Machine-learning estimates, not calculations

ML-r²SCAN+rVV10 gives P4/mmm CoPt(001) on I-4 Cu2ZnGeTe4(001) (remark: this method failed a lab check: work of separation) a work of separation of 2.91 J/m2.
ML-r²SCAN+rVV10 gives Fm$\bar{3}$m CaSe(100) on R$\bar{3}$m CsICl$_{2}$(11$\bar{2}$0) a work of separation of 0.27 J/m2.
ML-r²SCAN+rVV10 gives Fm$\bar{3}$m Au(111) on Fd$\bar{3}$m LaNi$_{2}$(110) a work of separation of 3 J/m2.
ML-r²SCAN+rVV10 gives Cmcm CaAg(010) on P$\bar{3}$m1 SrZn$_{2}$P$_{2}$(10$\bar{1}$1) (remark: this method failed a lab check: work of separation) a work of separation of 0.85 J/m2.
ML-r²SCAN+rVV10 gives R$\bar{3}$m HgIn(11$\bar{2}$0) on I4/mmm OsAl$_{2}$(001) (remark: this method failed a lab check: work of separation) a work of separation of 1.64 J/m2.
ML-r²SCAN+rVV10 predicts that Im-3m Fe(110) on I4/mcm TiSb2(101) has a work of separation of 3.15 J/m2.
ML-r²SCAN+rVV10 predicts that I$\bar{4}$ Cu$_{2}$ZnGeTe$_{4}$(001) on I4/mcm Ba$_{3}$TiS$_{5}$(001) has a work of separation of 1.13 J/m2.
ML-r²SCAN+rVV10 gives a Ni(111) coating on TaSi$_{2}$(10$\bar{1}$1) (remark: this method has passed no lab check, and failed one on pairs that react) a work of separation of 4.19 J/m2.